Machine-learning estimates for possibly hypothetical materials (not first-principles results)

Cs4Rb4Y3Np3O20 (P-1)
functional: ML-r2SCAN+U
distance to the next valence band of its spin: 0.069 eV

Ca6Pd3Pt4Rh3W8 (C2/m)
functional: ML-DFT-r2SCAN
Poisson ratio: 0.322

tetragonal LiCaMoF$_{6}$ (P4$_{2}$nm)
functional: ML-r2SCAN+U shifted to the HSE06 gap
refractive index at 589 nm (across c): 1.52

hexagonal LaZn$_{2}$ (P6$_{3}$/mmc)
functional: ML-DFT-r2SCAN
elastic constant (C12): 43 GPa